Estimated by a model fitted to DFT

Within ML-DFT-HSE06, the lithium–tantalum complex (LiHf–TaHf) in m-HfO₂ is found to have a binding energy (positive if they attract) (Li_Hf(-3) + Ta_Hf(+1) → Li_Hf–Ta_Hf(-2)) of 0.94 eV.
The antimony–iron complex (Sb_Si–Feᵢ) in diamond cubic Si in Fd-3m, cubic was studied in ML-predicted DFT-HSE06, where its binding energy (positive if they attract) (Fermi level at mid-gap) equals -0.17 eV.